# Output of a DFT surrogate for known or invented materials

We ran ML-r2SCAN on VRu2Ir [#44] and found that its magnetic moment is 0.00 μB per atom.
We ran ML-r2SCAN+rVV10 on RbLuS4 [#125] and found that its magnetic moment is 0.00 μB per atom.
When ZnBeTe2 [I222] is calculated with ML-r2SCAN+rVV10, the magnetic moment is 0.00 μB per atom.
We ran ML-HSE06 on K6(BO4)(BO3) [#4] and found that its magnetic moment is 0.00 μB per atom.
When SmPd4Ag5 [#123] is calculated with ML-r2SCAN (remark: 4f moments left out), the magnetic moment is 0.00 μB per atom.
When Rb7Fe4S8 [#9] is calculated with ML-r2SCAN+rVV10, the magnetic moment is 0.00 μB per atom.
We ran ML-r2SCAN on Ta5In4Pd7Pt4W3 [P63/mcm] and found that its magnetic moment is 0.00 μB per atom.
When Be2SiSe4 [#62] is calculated with ML-r2SCAN+rVV10, the magnetic moment is 0.00 μB per atom.